Estimates, from a fitted model

ML-estimated bulk modulus [GPa]:
Cmcm KMg₀.₉₂Ca₀.₀₈F₃ is 69
AgVBaO₄ is 63
MnCoGe₃OsRu is 174
R3̄m Mn₀.₉Co₀.₁Sb₂Te₄ is 29.4
CdC₂O₂ is 61
Mg₀.₂₄Zn₀.₇₂Cu₀.₀₃Pb₀.₀₁CO₃ is 113
LaAl₀.₀₈Sb₁₂Ru₃.₉₂ is 98
AlTa₂N is 233
Zr₀.₉₄Ta₀.₀₆C₀.₉₇ is 227
In₀.₉₁Bi₀.₀₉ is 39.7
Ni₃Fe₆Sm₄O₁₈ is 168
silver hydride is 55
FeAs₂S₄ is 31.1
Sn₇Mn₃ is 60
Li2Fe3O4 is 106
P4/nmm LaKSb₂ is 33.1